{"compound": "Ba4IrTe3", "space_group": "#65", "method": "ML-r2SCAN+rVV10", "unscreened intraband plasma energy [eV]": 1.60}
{"compound": "Ag2BaY2", "space_group": "#36", "method": "ML-r2SCAN", "single-crystal elastic constant C66 [GPa]": 13.4}
{"compound": "Ag2SSnSrTe3", "space_group": "#1", "method": "ML-r2SCAN+rVV10", "predicted Eg^dir [eV]": 0.54}
{"compound": "Ni2PtRh", "space_group": "#119", "method": "ML-r2SCAN", "Fermi-level DOS including spin-orbit effects [per eV per atom]": 1.06}
{"compound": "Sr4BiAsO", "space_group": "I4mm", "system": "at 300 K", "method": "ML-r2SCAN+rVV10", "phonon thermal diffusivity [mm²/s]": 1.30}
{"compound": "AgAlSTe", "space_group": "#24", "system": "300 K", "method": "ML-r2SCAN+rVV10", "CV/V [MJ/(m³ K)]": 1.51}
{"compound": "Bi3NiO12V2", "space_group": "#2", "method": "ML-r2SCAN+U", "splitting between the top valence band and the next same-spin band [eV]": 0.106}
{"compound": "Na2O8PTbW", "space_group": "#73", "method": "ML-HSE06", "remark": "4f levels left out", "predicted band gap with SOC [eV]": 6.46}